Pd2As/Si(110) interface, with interfacial Ge; ML-r²SCAN; energy per unit interface area: 0.0 J m⁻²
Ga/amorphous Al2O3, with 2 interfacial O atoms per nm²; ML-r²SCAN (remark: a learned potential made the glass); work per unit area to separate the interface without relaxation: 1.6 J m⁻²
Al-terminated V2AlC(0001) covered by Au(111); ML-r²SCAN+rVV10 (remark: this method failed a lab check); work of interfacial separation per unit area: 3.1 J m⁻²
ruthenium ditelluride [#58], substitutional fluorine on the tellurium site; ML-r²SCAN with HSE06 band edges (remark: further charges may be stable); (+1/0) level relative to the valence band maximum: 0.1 eV
ZnCaSi2O6 [#15], substitutional cadmium on the silicon site, in the growth that favours it most; ML-r²SCAN with HSE06 band edges (remark: further charges may be stable); midgap formation energy: 2.6 eV
BiSc/amorphous SiO2; ML-r²SCAN (remark: a learned potential made the glass; this method failed a lab check); effective workfunction Φ_eff: 3.6 eV
glassy Sb13Si5Te82; ML-HSE (remark: a learned potential made the glass); predicted band gap Eg excluding band-tail states: 1.2 eV
Ti3Sr2O8 [#47]; ML-r²SCANh (remark: without LO-TO splitting); ω_max(Γ): 800 cm⁻¹
Tl(0001) on W-ended W2B(001) (CuAl2 structure); ML-r²SCAN+rVV10 (remark: this method failed a lab check); work of interfacial separation per unit area: 2.2 J m⁻²
InSc3S6 [#146], substitutional fluorine on the sulfur site, in the growth that favours it most; ML-r²SCAN with HSE06 band edges (remark: further charges may be stable); midgap formation energy: 0.4 eV
ZnRa2P2 [#72]; ML-r²SCAN+rVV10; me*: 0.5 m_0
(010)-oriented Co2Sc3Si2 surface [#42]; ML-RPBE; H adsorption energy (RPBE): -0.7 eV
Sr3PBr3 [#214]; ML-r²SCAN+rVV10 (remark: without LO-TO splitting); ω_max(Γ): 255 cm⁻¹
SnGeO2F4 [P-1]; ML-r²SCAN+rVV10; predicted band gap: 3.1 eV
Gd2BaK2O5 [#160]; ML-HSE06+D3; predicted band gap: 4.5 eV
IrO2(110)/single-layer SnO; ML-r²SCAN+rVV10; energy per unit area to separate the interface into unrelaxed slabs: 2.1 J m⁻²
Be3Co2Si [#9]; ML-r²SCAN; ωp: 2.6 eV
C5H8AgBrN2 [#17]; ML-r²SCAN+rVV10; hole effective mass mh*: 4 m_0
Ta(111)/single-layer MoSi2N4; ML-r²SCAN+rVV10; energy per unit area to separate the interface into unrelaxed slabs: 0.6 J m⁻²
Ir [Fm-3m], dilute Ga solute; ML-r²SCAN; solution energy relative to the elemental solute: -0.5 eV
ReTeS bilayer; ML-r²SCAN+rVV10 (remark: this method failed a lab check); separation work: 0.33 J m⁻²
glassy 58.2Nb2O5–36.1TiO2–5.7La2O3 (mol%); ML-r²SCAN+rVV10 (remark: a learned potential made the glass); density (d): 4.4 g/cc
Sc3NbGa3Si [R-3m]; ML-r²SCAN; predicted band gap: 0.0 eV
glassy Si0.67La0.2Sc0.13O1.335N0.334; ML-r²SCAN (remark: a learned potential made the glass); formation energy: -2.8 eV per atom